These calculated values have been blurred a little, so none is exact

A single Ca atom replacing Y immediately neighbouring a single F atom replacing O in C-type Y2O3 was studied in approximate HSE06 (remark: a level of Ca_Y–F_O(-1) may be missing), where its transition level for 0/-1 relative to the VBM equals 5.65 eV.
C substituting for Si adjacent to the F interstitial in α-quartz SiO2 was studied in approximate HSE06 (remark: some electrons of C_Si–F_i(-3) may be the host's own; C_Si–F_i(-3) may not be converged; C_Si–F_i can rearrange into a lower defect), where its transition level above valence band (-2/-3) equals 7.49 eV.